# Approximate values from a learned model for possibly hypothetical materials

Q: What does ML-r²SCAN and r²SCAN+rVV10 give for Cs2HgSe2 (Pbam)?
A: The electronic permittivity is 3.84.

Q: What does ML-r²SCAN+D3 give for amorphous Se-Sb-Si (23 at.% Sb and 8 at.% Si, balance Se) (remark: a learned potential made the glass)?
A: The formation energy is -0.18 eV/atom.

Q: What does ML-r²SCAN+rVV10 with HSE06 band edges give for a Sn (100)/YAlO$_{3}$ (100) stack?
A: The electron barrier is 3.18 eV.

Task: estimate the ML-r²SCAN result for orthorhombic Eu$_{2}$Ag$_{9}$B$_{3}$O$_{13}$ (Pnma).
Answer: shear modulus 23.1 GPa